{"compound": "hexagonal Zr3TaV8", "space_group": "P-6m2, hexagonal", "method": "ML-r²SCAN", "plasma frequency along the direction where it is highest [eV]": 2.2}
{"compound": "o-zirconium ruthenium phosphide", "method": "ML-r²SCAN", "plasma frequency along the direction where it is highest [eV]": 3.4}
{"compound": "V2Rh3Bi", "space_group": "P4/mmm", "method": "ML-r²SCAN", "plasma frequency along the direction where it is highest [eV]": 4.2}
{"compound": "triclinic In8SiBAu2", "space_group": "P-1, triclinic", "method": "ML-r²SCAN", "plasma frequency along the direction where it is highest [eV]": 5.7}
{"compound": "Ca2CuSn", "space_group": "Amm2", "method": "ML-r²SCAN", "plasma frequency along the direction where it is highest [eV]": 4.5}
{"compound": "tetragonal La2HfGa", "space_group": "P4/mmm, tetragonal", "method": "ML-r²SCAN", "plasma frequency along the direction where it is highest [eV]": 4.3}
{"compound": "monoclinic Y5Ir", "space_group": "C2/m, monoclinic", "method": "ML-r²SCAN", "plasma frequency along the direction where it is highest [eV]": 2.8}
{"compound": "Ta24W7Bi", "space_group": "Fmmm", "method": "ML-r²SCAN", "plasma frequency along the direction where it is highest [eV]": 5.0}